Estimated by a model fitted to DFT

## α-quartz SiO₂, oxygen-site carbon adjacent to a silicon-site vacancy
ML-estimated DFT-HSE06 results
remark: shallow levels aren't counted
transition level above valence band (+2/+1): 3.52 eV

## ferroelectric orthorhombic HfO₂, oxygen-site sulfur adjacent to an interstitial hydrogen atom
ML-predicted DFT-HSE06 results
remark: shallow levels aren't counted
transition level above valence band (-1/-2): 5.87 eV